# Machine-learning estimates for known or invented materials

When amorphous Bi53Ta47 oxide is calculated with ML-r²SCAN+rVV10 (remark: a learned potential made the glass), the Young's modulus is 65 GPa.